{"compound": "Cs₃MnH₅", "space_group": "No. 140", "method": "ML-r²SCAN and HSE06", "static dielectric constant": 8.9}